Task: estimate the ML-GGA-PBEsol result for the hexagonal neodymium tantalum boride NdTaB₄(112̄4) surface [P6/mmm].
Answer: E_vac − E_F 3.35 eV

Task: estimate the ML-r²SCAN result for MnIrPtAl [I-4m2].
Answer: ΔE_f -0.85 eV/atom

Q: What does ML-r2SCAN+rVV10 give for the Na₄OI₂(001) (I4/mmm)/ZrO₂(111) (Fm3̄m) interface (remark: this method failed a lab check)?
A: The ideal work of separation (W_sep) is 0.29 J/m^2.

Q: What does ML-r²SCAN give for Ca2Hf2In5Ge2C5 [P4/mbm]?
A: The intrinsic resistivity at 300 K is 35.3 μΩ-cm.

Q: What does ML-HSE give for Sr4Hf3Ti3O16 [Cmce]?
A: The predicted electronic band gap is 3.98 eV.

Q: What does ML-r2SCANh give for monoclinic magnesium tin oxide MgSnO₃ [P2₁/c] (remark: without LO-TO splitting)?
A: The maximum zone-center phonon frequency (no LO-TO splitting) is 725 cm⁻¹.

Q: What does ML-r2SCAN+rVV10 give for Zn(0001) on TiO2(001) (anatase structure) (remark: this method failed a lab check)?
A: The separation work is 0.62 J/m^2.

Task: estimate the ML-r²SCAN result for Co2CdSnSeS3 [Cm] (at 300 K).
Answer: phonon thermal conductivity of the isotopically pure crystal 4.9 W/mK

Task: estimate the ML-HSE result for Ti on Sc's site in BaCuScS3 [Cmcm] (remark: further charges may be stable).
Answer: (+1/0) defect level above the top of the valence band 0.76 eV

Task: estimate the ML-r²SCAN result for orthorhombic Bi₂SnZnSb₂O₉ [Pbcm].
Answer: electronic dielectric constant 5.08

Q: What does ML-r²SCAN give for tetragonal strontium zirconium nitride SrZrN₂ [P4/nmm]?
A: The K_0 is 116 GPa.

Q: What does ML-r²SCAN give for the cubic HgTl₂AsCl₆(2 1 1) surface [Fm3̄m]?
A: The E_vac − E_F is 5.41 eV.

Task: estimate the ML-r2SCAN+rVV10 result for cubic gold titanium selenide Au₃TiSe₄ [P4̄3m].
Answer: free-carrier plasma frequency 2.24 eV

Q: What does ML-r2SCAN+rVV10 with HSE06 band edges give for the Li₂O(110)/Sn(100) interface?
A: The Schottky barrier Φ_n is 3.58 eV.

Q: What does ML-HSE06+SOC give for AlAs0.0625Sb0.9375/In0.25Ga0.75Sb on AlAs0.125Sb0.875(001) (remark: this method failed a lab check)?
A: The ΔE_v (first layer relative to the second layer) is -0.58 eV.

Task: estimate the ML-r2SCAN+rVV10 result for Na2SiSe3 [P21/c].
Answer: shear modulus G 11.4 GPa